Machine-learning estimates, not calculations

compound	functional	remark	separation work [J m⁻²]
Im-3m Nb(111) on P-3m1 SrMg2N2(0001)	ML-estimated r2SCAN+rVV10	this method failed a lab check: work of separation	2.19
tetragonal Ir3Si(001)/tetragonal FePt(001) stack	ML-estimated r2SCAN+rVV10	-	6.4
Pm-3n Nb3Ge(100) on P63mc Ru7B3(10-10)	ML-estimated r2SCAN+rVV10	-	5.29
P63/mmc Be(10-11) on P4/mbm Nb3Si2(100)	ML-estimated r2SCAN+rVV10	-	3.51
I4/mmm Pa(101) on Fm-3m Ir(110)	ML-estimated r2SCAN+rVV10	-	6.73
WC-type MoP(10-10)/cubic ZrOS(100) stack	ML-estimated r2SCAN+rVV10	this method failed a lab check: work of separation	1.26
hexagonal NdGa2(10-11)/rhombohedral RbHoSe2(0001) stack	ML-estimated r2SCAN+rVV10	this method failed a lab check: work of separation	0.34
fcc Rh(100)/orthorhombic Sr2Ta2O7(010) stack	ML-estimated r2SCAN+rVV10	this method failed a lab check: work of separation	0.94
hexagonal AlB2(10-12)/hexagonal Sr(10-10) stack	ML-estimated r2SCAN+rVV10	-	2.11
aragonite-type LaBO3(100)/orthorhombic Ca3VN3(001) stack	ML-estimated r2SCAN+rVV10	-	1.25
hexagonal NiAs(10-10)/hexagonal AlN(11-20) stack	ML-estimated r2SCAN+rVV10	this method failed a lab check: work of separation	1
Pm-3m PrHg(110) on Fdd2 Y3Ge5(011)	ML-estimated r2SCAN+rVV10	-	1.85
monoclinic YTaO4(010)/fergusonite GdNbO4(010) stack	ML-estimated r2SCAN+rVV10	-	2.09
hexagonal Ta2AlC(0001)/orthorhombic RuSb2(010) stack	ML-estimated r2SCAN+rVV10	this method failed a lab check: work of separation	2.99
orthorhombic Sn2S3(001)/hexagonal BN(0001) stack	ML-estimated r2SCAN+rVV10	-	0.24
fcc Pt(100)/orthorhombic BaCu2Se2(101) stack	ML-estimated r2SCAN+rVV10	this method failed a lab check: work of separation	2.46